1. BaIr$_{2}$GeP (I4mm): ML-r²SCAN shear modulus 56 GPa
2. Cs$_{8}$HfSnO$_{8}$ (P2$_{1}$/c): ML-r²SCAN bulk modulus 28.1 GPa
3. Pm-3m RuAl(111) on R-3m RbTmS2(0001): ML-r²SCAN+rVV10 with HSE06 band edges (remark: this method failed a lab check; 4f levels left out) electron barrier 3.03 eV
4. Fe$_{2}$SbMo$_{12}$PO$_{32}$ (P-1): ML-r²SCAN+U, with PBEsol+U's ε∞ static permittivity 19.9
5. Zr$_{3}$CoZn (Cmcm): ML-r²SCAN predicted band gap 0.00 eV
6. Mo$_{3}$C$_{2}$ (R-3m), carbon vacancy (Vac$_{C}$) diffusion, path: the easiest: ML-r²SCAN on a learned potential's paths migration barrier 2.01 eV
7. Ba2YOsO6 (Fm-3m): ML-r²SCAN and HSE06 static permittivity 21.9
8. amorphous Al42Si38Sc15Mg5 oxynitride with 13% N: ML-r²SCAN (remark: a learned potential made the glass) formation energy -2.84 eV/atom
9. I$_{5}$Ag$_{3}$Ta$_{3}$Nb$_{5}$O$_{24}$ (P3m1): ML-r²SCAN bulk modulus 89 GPa
10. NiN$_{2}$S$_{2}$ (C2/m): ML-r²SCAN+rVV10 (remark: without LO-TO splitting) top optical phonon 2535 cm⁻¹
11. VPt$_{2}$/AlGaN$_{2}$(000-1): ML-r²SCAN with HSE06 band edges (remark: this method failed a lab check) electron barrier 1.97 eV
12. Lu$_{6}$AlInP$_{2}$C$_{3}$O$_{23}$ (P-1), neutral indium vacancy defect (Vac$_{In}$), under indium-rich conditions: ML-r²SCAN defect formation energy 5.09 eV